compound & symmetry & theory & electronic DOS at the Fermi energy [per eV per atom] \\
\hline
Ni3P3Pd2Rh & Pccm, No. 49 & ML-r2SCAN & 0.432 \\
Cu2Ni3Au3 & Pmmn, No. 59 & ML-r2SCAN & 0.631 \\
TmTiSi & P4/nmm, No. 129 & ML-r2SCAN & 0.420 \\
Mg6Al & R-3, No. 148 & ML-r2SCAN & 0.387 \\
ScSb2Sn & I4/mmm & ML-r2SCAN & 0.402 \\
BaCo2Ge8Os3W & P4/mmm & ML-r2SCAN & 0.372 \\
Sr3Ge4Ga2 & C2/m, No. 12 & ML-r2SCAN & 0.208 \\
CoGe3 & I4/mmm & ML-r2SCAN & 0.347 \\